Values estimated by a neural network for known or invented materials:

| formula | space group | theory | remark | result |
|---|---|---|---|---|
| Y6Tl2Te6S2O3 | Ibam | ML-DFT (r2SCAN) | - | band gap Eg neglecting spin-orbit coupling (r2SCAN) 0.45 eV |
| Na3BiF6 | P2_1/c | ML-r2SCAN shifted to the HSE06 gap | - | estimated absorption edge offset above Eg 0.121 eV |
| Ca14Mg7BAuF47 | Pm | ML-DFT (r2SCAN) | - | specific heat cv at 298 K 0.772 J/(g K) |
| Mg3Ru4Pd | P4/mmm | ML-DFT (r2SCAN) | - | lowest-energy plasmon 14.6 eV |
| Bi2Te | P-3m1 | ML-r2SCAN+rVV10 | probably metallic, and in good metals electrons carry most of the heat | lower limit of lattice thermal conductivity 0.294 W/(m K) |
| MgCuAl4 | P-1 | ML-DFT (r2SCAN) | - | magnetic polarization J 0.032 T |
| Mg3ZnGa | C2/m | ML-DFT (r2SCAN) | - | elastic constant C12 33 GPa |
| NaCa3Be3(BO3)3F4 | R3m | ML-DFT (r2SCAN) | - | maximum squared thickness-shear coupling factor 10.0 % |
| RbBa(CO3)F | P-62m | ML-DFT (r2SCAN) | - | mean LO phonon frequency ωLO 35.8 meV |
| SrRu5O8 | P4/m | ML-DFT (r2SCAN) | - | elastic constant C44 55.9 GPa |
| Ba2Ag2HgGe15Te9 | Pna21 | ML-r2SCAN+rVV10 | - | estimated Eg^dir (with SOC) 0.60 eV |
| Ca8Al4InGa3O24 | P2_1/m | ML-DFT (r2SCAN) | - | elastic constant C66 82.4 GPa |
| MoN4H6S4 | C2/m | ML-r2SCAN+rVV10 shifted to the HSE06 gap | - | RI (long-wavelength limit) 2.40 |
| BaC2O2N2 (barium cyanate) | R-3c | ML-DFT (r2SCAN) | - | maximum phonon wavenumber 1668 1/cm |
| VW2Nb | Immm | ML-DFT (r2SCAN) | - | longitudinal wave velocity 5.09 km s⁻¹ |
| CuNd2AlO6 | P2_1/c | ML-r2SCAN and HSE06 | - | index of refraction (n) 2.31 |
| Li3Sc(GaO3)2 | P2_1/c | ML-DFT (r2SCAN) | - | ν 0.253 |
| NaSrAsS4 | Ama2 | ML-r2SCAN+rVV10 and r2SCAN | - | electron polaron effective mass 1.25 m_e |
| Rh2GaCu2 | I4/mmm | ML-DFT (r2SCAN) | - | maximum ρλ over the transport axes 15.1 ×10⁻¹⁶ Ω m² |
| CsRbSnO2 | P2_12_12_1 | ML-DFT (r2SCAN) | - | elastic constant C33 38 GPa |
| LuN (lutetium(III) nitride) | Cm | ML-DFT (r2SCAN) | - | volume per atom 13.7 A^3/atom |
| W6Ga5 | C2/m | ML-DFT (r2SCAN) | - | ΘD 343 K |
| Mg2Ga3Sn2 | P-1 | ML-DFT (r2SCAN) | - | R at λ = 450 nm 79.5 % |
| Zr8GaSn8Bi7 | P1 | ML-r2SCAN+rVV10 | - | real part of the dielectric function at 633 nm 7.1 |